ML estimates for materials that may not exist:

formula, symmetry, functional, index of refraction (n)
SiNb₂O₇, #14, ML-HSE, 2.09
Ga₇As₃O₁₈, #2, ML-HSE, 1.92